ML-DFT (r2SCAN) gives a stack with a mixed oxide of tellurium (75%) and zirconium (25%) between amorphous SiO2 and amorphous HfO2 (remark: a learned potential made the glass; this method failed a lab check; the HfO2 is largely crystalline) a Vth change of -0.718 V.

ML-DFT (r2SCAN) predicts that amorphous SiO2/HfO2 with an oxide layer of 50% Cs and 50% Lu (remark: a learned potential made the glass; this method failed a lab check; the HfO2 is largely crystalline) has a Vth change of -1.094 V.